Estimates, from a fitted model

The ML-estimated formation enthalpy of Au1 Nb8 is -0.02 eV/atom.

At 300 K, Sn1 Sr2 Te5 (space group P2$_{1}$2$_{1}$2) has an ML-estimated formation enthalpy of -1.00 eV/atom.

Al12NaH2C6N5 (room temperature) — ML-estimated enthalpy of formation: -0.9 eV/atom

Does anyone have the ML-estimated formation enthalpy of Cu2 O4 Si1 handy?
It's -1.75 eV/atom.

# room-temperature ML-estimated enthalpy of formation ΔH_f for tristrontium diphosphide (Sr$_{3}$P$_{2}$)
value = '-1.15 eV/atom'

Bear in mind that Au3 Br15 Ho2 has an ML-estimated formation enthalpy of -1.02 eV per atom.

So the ML-estimated formation enthalpy of Cl7 Nb1 Sn1 is -1.2 eV/atom.